README: all listed values are machine-learned estimates of what the stated method would give and should not be cited as calculations or measurements. Some random noise has been added.

As for Cu(111)/paratellurite-type TeO2(101) with boron at a dose of 1.3e15 cm^-2 between film and substrate (remark: not checked against measurements), the relaxed work of separation (cost per unit area of detaching the film, with the impurity on the more favourable face) with ML-predicted DFT (r2SCAN) comes out at 1.58 J/m^2.
For the pair binding energy (> 0 is attractive) for neutral pair from neutral constituents for O in an interstitial position complexed with Mo in an interstitial position in cubic BAs (#216), the ML-predicted hybrid DFT (HSE06) value is 1.59 eV.
At the ML-predicted hybrid DFT (HSE06) level, the binding energy (positive if they attract) (between neutral defects) for Sn incorporated on the Si sublattice adjacent to Hf in an interstitial position (Sn(Si)–Hf(i)) in zinc blende Si0.5Ge0.5 (chemically ordered alloy) is about -0.02 eV.
System: the In(101)/δ-MoN-type MoN(0001) junction incorporating 11.5 nitrogen atoms per square nanometre (remark: not checked against measurements); functional: ML-predicted DFT (r2SCAN); relaxed interfacial work of separation: 0.2 J/m^2.
In this work, the work of separation after relaxation for Sb(0001) in contact with ruthenium diboride-type RuB2(110) across an interface containing 1.3e15 carbon atoms per square centimetre (remark: not checked against measurements) at the ML-predicted DFT (r2SCAN) level is 0.5 J/m^2.
